Formula; Symmetry; System; Functional; Result
MgPd3Sn3; #148; one palladium and one tin atom with their lattice sites swapped, charge: 0; ML-DFT-r2SCAN; E_f (close antisite pair) 1.90 eV
La3Sr2Zn; Cmmm; -; ML-DFT-r2SCAN; predicted band gap Eg 0.00 eV